crystal, symmetry, method, cohesive energy of the solid [eV/atom]
Al6Ca3Ir2La, "R3m, rhombohedral", ML-r2SCAN, 4.45
BaGeScTa2, "I4mm, tetragonal", ML-r2SCAN, 5.30
Gd2O4Zn, "Pnma, orthorhombic", ML-r2SCAN, 6.06
CuGeHg2NaSTe4, "Pm, monoclinic", ML-r²SCAN+rVV10, 2.67
BiCsGeS4, "P21/c, monoclinic", ML-r²SCAN+rVV10, 3.59
B2GaPr2Rh5, "P4/mbm, tetragonal", ML-r2SCAN, 5.77
Ta24NbV7, Fmmm, ML-r2SCAN, 7.23
Cs6GaO4Rb3, "I4/mcm, tetragonal", ML-r²SCAN+rVV10, 2.77
NiCu3, P-6m2, ML-r2SCAN, 4.01
AlF12Ga, "C2221, orthorhombic", ML-r²SCAN+rVV10, 3.15
AgF5Sb, "C2/c, monoclinic", ML-r2SCAN, 3.39
FeGa7, "Fm-3m, cubic", ML-r2SCAN, 2.95
Co8Ni23Ru, "P4/mmm, tetragonal", ML-r2SCAN, 4.73
KBeP, P4/nmm, ML-r2SCAN, 3.21
Co2PaSi2, "I4/mmm, tetragonal", ML-r2SCAN, 5.74
Ca2CuZn, "P63/mmc, hexagonal", ML-r2SCAN, 2.53
MgS12Se12Sr12Tl11, "C2, monoclinic", ML-r²SCAN+rVV10, 3.92
AlCoO5Ti, "P-1, triclinic", ML-r2SCAN, 6.03
Li2CuP4O12, P-1, ML-r2SCAN, 5.12
Rb2SrTa2O7, I4/mmm, ML-r2SCAN, 6.25
NbSnScCu, Pmmm, ML-r2SCAN, 4.66
Ba6Mg5Sr, "P-6m2, hexagonal", ML-r2SCAN, 1.87
NbO16Ti7, "P1, triclinic", ML-r2SCAN, 6.80
CuF6Na2, "Pnnm, orthorhombic", ML-r2SCAN, 3.39
BaMg2P2, "P-3m1, trigonal", ML-r²SCAN+rVV10, 3.75
Bi3Fe2W, "P4/mmm, tetragonal", ML-r2SCAN, 3.63
In2Ta6P3S6, P-62m, ML-r2SCAN, 5.74
Ti5Cu3Pd2O15, Cc, ML-r²SCAN+rVV10, 5.84
Zr2VB2, P4/mbm, ML-r2SCAN, 6.31
Al2HO8SbSn, "C2/c, monoclinic", ML-r2SCAN, 5.17
AlCuPd2, "P4mm, tetragonal", ML-r2SCAN, 4.52
Bi31GdO16Te32, "P1, triclinic", ML-r²SCAN+rVV10, 3.26